Estimated by a model fitted to DFT

orthorhombic CaCl2 (010)/tetragonal Zr3GeO8 (001) stack by ML-r2SCAN+rVV10 => work of separation 0.58 J/m²
P4/mbm Hf3Ge2(100) on P63/mcm Ti5Si3(10-10) by ML-r2SCAN+rVV10 => work of separation 3.62 J/m²